Estimates, from a fitted model

For each compound: ML-estimated bulk modulus [GPa]; ML-estimated melting point [K]; ML-estimated Debye temperature [K]
H11NCl8, 10 278 207
SmNbInGaO7, 150 1781 428
Sb0.02Mg0.98, 36 877 382
In3Ag4IrSe8, 61 1108 174
Yb3Al9B36C, 190 2105 810
KSrSb, 25 1344 201
ILi(BRh)2, 80 1366 280
lanthanum dodecaboride (LaB12), 210 2475 1029